Calculated results with some random noise added

| compound | symmetry | system | functional | remark | result |
|---|---|---|---|---|---|
| monoclinic HfO2 | P21/c | La on Hf's site next to Ta on Hf's site | approximate hybrid DFT (HSE06) | - | E$_{bind}$ for neutral pair from neutral constituents (> 0 is attractive) 4.5 eV |
| alpha-alumina | - | gallium–magnesium complex (Ga$_{\mathrm{Al}}$–Mg$_{\mathrm{Al}}$) | approximate hybrid DFT (HSE06) | - | E$_{bind}$ for (Ga$_{\mathrm{Al}}$-Mg$_{\mathrm{Al}}$)$^{0}$ formed from Ga$_{\mathrm{Al}}^{0}$ + Mg$_{\mathrm{Al}}^{0}$ (> 0 is attractive) 0.01 eV |
| zinc-blende ZnSe | F-43m | Al on Zn's site next to interstitial H | approximate hybrid DFT (HSE06) | - | E$_{bind}$ for Fermi energy at the valence band edge (> 0 is attractive) -0.53 eV |
| diamond-cubic carbon | Fd-3m, #227 | migration of the In$_{\mathrm{C}}$–V$_{\mathrm{C}}$ pair, -2 charge state, unpaired electrons: 1 | approximate hybrid DFT (HSE06) | r2SCAN's barrier changed by -0.86 eV from the smaller supercell to the larger, so it may not be converged in the cell's size | energy barrier for three-dimensional migration 10.16 eV |
| magnesium oxide (MgO) | Fm-3m, #225 | gallium–scandium complex (Ga$_{\mathrm{Mg}}$–Sc$_{\mathrm{Mg}}$) | approximate hybrid DFT (HSE06) | - | E$_{bind}$ for (Ga$_{\mathrm{Mg}}$-Sc$_{\mathrm{Mg}}$)$^{+2}$ formed from Ga$_{\mathrm{Mg}}^{+1}$ + Sc$_{\mathrm{Mg}}^{+1}$ (> 0 is attractive) -0.25 eV |
| 4H-silicon carbide | - | carbon–fluorine complex (C$_{\mathrm{Si}}$–F$_{\mathrm{i}}$) | approximate hybrid DFT (HSE06) | the host may rearrange around C_Si–F_i(+1); C_Si–F_i can rearrange into a lower defect | E$_{bind}$ for (C$_{\mathrm{Si}}$-F$_{\mathrm{i}}$)$^{+1}$ formed from C$_{\mathrm{Si}}^{0}$ + F$_{\mathrm{i}}^{+1}$ (> 0 is attractive) 0.95 eV |
| zincite (zinc oxide) | - | nitrogen–sulfur complex (N$_{\mathrm{O}}$–S$_{\mathrm{O}}$) | approximate hybrid DFT (HSE06) | N_O–S_O can rearrange into a lower defect; the host may rearrange around N_O(+3) | E$_{bind}$ for (N$_{\mathrm{O}}$-S$_{\mathrm{O}}$)$^{+3}$ formed from N$_{\mathrm{O}}^{+3}$ + S$_{\mathrm{O}}^{0}$ (> 0 is attractive) 0.68 eV |
| HfZrO4 | Pc | Sr on Hf's site next to Y on Hf's site, an ordered alloy | approximate hybrid DFT (HSE06) | the host may rearrange around Sr_Hf–Y_Hf(+2); the host may rearrange around Sr_Hf–Y_Hf(+1) | charge-state transition level (+2/+1) referenced to the VBM 0.23 eV |
| beta-Si3N4 | P63/m | Ge on Si's site next to O on N's site | approximate hybrid DFT (HSE06) | the host may rearrange around Ge_Si–O_N(-3); some electrons of Ge_Si–O_N(-3) may be the host's own; the host may rearrange around O_N(-3); some electrons of O_N(-3) may be the host's own | E$_{bind}$ for Fermi energy at the conduction band edge (> 0 is attractive) -1.22 eV |
| β-gallium oxide | C2/m, #12 | migration of the Ti$_{\mathrm{Ga}}$–V$_{\mathrm{Ga}}$ pair, -2 charge state | approximate hybrid DFT (HSE06) | - | migration energy (E$_m$) parallel to [0 1 0] 2.4 eV |
| zinc blende ZnS | F-43m, #216 | interstitial gallium diffusion, +3 charge state | approximate DFT (r2SCAN) | - | energy barrier for three-dimensional migration 2.2 eV |
| bixbyite scandium oxide | Ia-3, #206 | migration of the Hf$_{\mathrm{Sc}}$–V$_{\mathrm{Sc}}$ pair, -2 charge state | approximate DFT (r2SCAN) | - | energy barrier for three-dimensional migration 3.23 eV |
| bixbyite In2O3 | Ia-3 | Zn on In's site next to Zn on In's site | approximate hybrid DFT (HSE06) | the host may rearrange around Zn_In–Zn_In(+2); the host may rearrange around Zn_In(+1) | E$_{bind}$ for Fermi level at the host's own trapped hole's level (> 0 is attractive) 0.88 eV |
| diamond cubic silicon | - | sulfur–oxygen complex (S$_{\mathrm{Si}}$–O$_{\mathrm{i}}$) | approximate hybrid DFT (HSE06) | - | charge-state transition level (+2/+1) referenced to the VBM 0.73 eV |
| wurtzite aluminum nitride | P6$_3$mc, #186 | gallium–vacancy complex (Ga$_{\mathrm{Al}}$–V$_{\mathrm{N}}$) | approximate hybrid DFT (HSE06) | - | charge-state transition level (+3/+2) referenced to the VBM 0.3 eV |
| h-boron nitride | P6$_3$/mmc, #194 | silicon–vacancy complex (Si$_{\mathrm{B}}$–V$_{\mathrm{B}}$) | approximate hybrid DFT (HSE06) | v_B can rearrange into a lower defect | E$_{bind}$ for neutral pair from neutral constituents (> 0 is attractive) 4.88 eV |
| rutile titanium dioxide | P4$_2$/mnm, #136 | aluminum–vacancy complex (Al$_{\mathrm{Ti}}$–V$_{\mathrm{O}}$) | approximate hybrid DFT (HSE06) | sensitive to the host's soft mode | E$_{bind}$ for neutral pair from neutral constituents (> 0 is attractive) 2.85 eV |
| wurtzite gallium nitride | - | tin–vacancy complex (Sn$_{\mathrm{Ga}}$–V$_{\mathrm{Ga}}$) | approximate hybrid DFT (HSE06) | - | E$_{bind}$ for (Sn$_{\mathrm{Ga}}$-V$_{\mathrm{Ga}}$)$^{0}$ formed from Sn$_{\mathrm{Ga}}^{+1}$ + V$_{\mathrm{Ga}}^{-1}$ (> 0 is attractive) 0.79 eV |
| zinc blende cadmium telluride | F-43m, #216 | migration of the P$_{\mathrm{Te}}$–V$_{\mathrm{Te}}$ pair, +1 charge state | approximate DFT (r2SCAN) | - | energy barrier for three-dimensional migration 1.42 eV |
| hexagonal La2O3 | P-3m1 | F on O's site next to Ge on La's site | approximate hybrid DFT (HSE06) | - | E$_{bind}$ for (F$_{\mathrm{O}}$-Ge$_{\mathrm{La}}$)$^{+2}$ formed from F$_{\mathrm{O}}^{+1}$ + Ge$_{\mathrm{La}}^{+1}$ (> 0 is attractive) 0.42 eV |
| zinc blende indium phosphide | F-43m, #216 | carbon–vacancy complex (C$_{\mathrm{P}}$–V$_{\mathrm{P}}$) | approximate hybrid DFT (HSE06) | - | E$_{bind}$ for (C$_{\mathrm{P}}$-V$_{\mathrm{P}}$)$^{+2}$ formed from C$_{\mathrm{P}}^{-1}$ + V$_{\mathrm{P}}^{+3}$ (> 0 is attractive) 0.93 eV |
| bixbyite yttrium oxide | Ia-3, #206 | migration of the Mg$_{\mathrm{Y}}$–V$_{\mathrm{Y}}$ pair, -4 charge state | approximate DFT (r2SCAN) | The guest and the vacancy have formal charges of one sign, so they may repel, and be kept together only by the definition | energy barrier for three-dimensional migration 2.57 eV |
| molybdenite (molybdenum disulfide) | P6$_3$/mmc, #194 | carbon–titanium complex (C$_{\mathrm{S}}$–Ti$_{\mathrm{Mo}}$) | approximate hybrid DFT (HSE06) | - | charge-state transition level (−1/−2) referenced to the VBM 0.55 eV |
| germanium-I | - | nitrogen–silicon complex (N$_{\mathrm{Ge}}$–Si$_{\mathrm{Ge}}$) | approximate hybrid DFT (HSE06) | - | charge-state transition level (+1/0) referenced to the VBM 0.18 eV |
| zinc blende gallium phosphide | - | nitrogen–oxygen complex (N$_{\mathrm{P}}$–O$_{\mathrm{P}}$) | approximate hybrid DFT (HSE06) | - | E$_{bind}$ for (N$_{\mathrm{P}}$-O$_{\mathrm{P}}$)$^{0}$ formed from N$_{\mathrm{P}}^{0}$ + O$_{\mathrm{P}}^{0}$ (> 0 is attractive) 0.25 eV |
| zinc blende gallium arsenide | - | carbon–nitrogen complex (C$_{\mathrm{As}}$–N$_{\mathrm{As}}$) | approximate hybrid DFT (HSE06) | - | E$_{bind}$ for neutral pair from neutral constituents (> 0 is attractive) 0.26 eV |
| cubic gallium antimonide | - | silicon–tellurium complex (Si$_{\mathrm{Sb}}$–Te$_{\mathrm{Sb}}$) | approximate hybrid DFT (HSE06) | - | E$_{bind}$ for neutral pair from neutral constituents (> 0 is attractive) 1.86 eV |
| ZnTe | F-43m | vacancy of Te next to a vacancy of Te | approximate hybrid DFT (HSE06) | v_Te–v_Te can rearrange into a lower defect; v_Te can rearrange into a lower defect | E$_{bind}$ for Fermi energy at the valence band edge (> 0 is attractive) -1.37 eV |